Provenance: each value below was estimated by a machine-learned model emulating the named method, and none was calculated or measured. Some random noise has been added.

Checked the estimated HSE06 pairwise binding energy for Pt occupying one Si site paired with Ag occupying one Si site at nearest-neighbour distance in SiGe (F-43m) (remark: all defects neutral) and got 0.2 eV.
The binding energy (cost of moving the two defects far apart, all species neutral) obtained with estimated HSE06 for the nearest-neighbour pair of N at a site normally held by S and one Se atom in place of a host S atom in monolayer MoS2 is about 0.6 eV.
If estimated r2SCAN is used for Sr-ended cubic perovskite-type SrVO3(001) coated with Ga(010), with a sheet density of 6.9e14 C atoms per cm² at the boundary (remark: not checked against measurements), the resulting work of separation (relaxed, with the impurity staying on whichever surface gives the lower energy) is about 0.4 J/m2.
The estimated HSE06 prediction for the pairwise binding energy of the nearest-neighbour pair of In substituting for B and P occupying one N site in cubic BN (remark: all defects neutral) is -1.0 eV.
Question: For wurtzite GaN containing one Si atom in place of a host Ga atom and In at a site normally held by Ga as nearest neighbours, what is the pairing energy (isolated neutral defects minus neutral pair, positive if bound) in estimated HSE06? Answer: about 0.65 eV.
The estimated r2SCAN relaxed separation energy per unit area for the Rh(111)/LaScO3(001) (orthorhombic perovskite structure) stack with 4.3 atoms/nm² of O between the layers (remark: not checked against measurements) is 1.27 J/m2.
[estimated HSE06] The association energy (energy released on pairing, with all species neutral) for a defect pair in Al2O3 (C2/m) with Nb at an interstitial site next to As occupying one O site is 4.9 eV.
The estimated r2SCAN number for the relaxed separation work of Hf-ended SrHfO3(010) (orthorhombic perovskite structure) coated with Fe(110), with 13.5 B atoms per square nanometre at the boundary (remark: not checked against measurements) is 2.07 J/m².
Within the estimated r2SCAN approximation, the interfacial segregation energy for Co at an interstitial site at the interface of Mo3P (relaxed from COD 4333614) on Si(111) (remark: an idealized interface) takes the value -1.59 eV.
Modelling the As3V complex in silicon with interstitial F attached with estimated HSE06, one finds that the incremental binding energy (separate cluster and interstitial minus the combined complex, all neutral) is 2.8 eV.
Applied to interstitial Cr in the interfacial region of ScGa2/Si(001) (remark: an idealized interface), estimated r2SCAN gives the minimum segregation energy (interface minus semiconductor interior, at the most favourable site) as -2.1 eV.
For the film-substrate work of separation (including relaxation, with the impurity remaining on the surface where it is more stable) of the Ta(110)/Al2O3(100) (β-gallia structure) stack with 7.7 atoms/nm² of S between the layers (remark: not checked against measurements), estimated r2SCAN yields 0.0 J/m2.
The estimated r2SCAN data give the interfacial segregation energy for one As atom in place of a host Si atom at the interface of Si(001) with an overlayer of TiAl3 (remark: an idealized interface) as -0.53 eV.
In the case of WS2 (P63/mmc) with the Au_W substitutional defect sitting right next to C on the W sublattice (remark: all defects neutral), the pairwise binding energy from estimated HSE06 is about 1.29 eV.
Property: binding energy (separated minus paired, all defects neutral); system: one Te atom in place of a host Ge atom next to a single Na interstitial in Ge (Fd-3m); estimated HSE06 value: 0.32 eV.
Within estimated r2SCAN, the solute segregation energy (energy with the dopant at its preferred interface site less that with it in the semiconductor) for Se on a host lattice site at the junction of Cu2As and Si(001) (remark: an idealized interface) comes to about -0.77 eV.
Estimated HSE06 puts the neutral-pair binding energy for the Ta_i defect paired with Co substituting for W at nearest-neighbour distance in WS2 (P63/mmc) at about 4.7 eV.
Within the estimated r2SCAN approximation, the segregation energy (energy change on moving the dopant from inside the semiconductor to its most stable interface site) for Mg substituting for Si at the interface of Si(001) with an overlayer of NiGa (CsCl type) (remark: an idealized interface) takes the value -3.6 eV.
